Surrogate-model predictions

estimated HSE06 predicts that a complex of Sn replacing C and Pd replacing Si in 3C-SiC (F-43m, cubic) has an E_bind (> 0 is attractive) for Pd_Si^{1-} + Sn_C^{0} → (Pd_Si–Sn_C)^{1-} of 0.81 eV.

ML-predicted HSE06 gives a complex of K at an interstitial site and W replacing Hf in monoclinic HfO2 (P21/c, monoclinic) (remark: shallow levels aren't counted) a (1+/2+) thermodynamic transition level above the valence band edge of 3.27 eV.

ML-predicted r²SCAN gives Ta hopping between interstitial positions in θ-Al2O3 (q = +1) a migration barrier of 1.05 eV.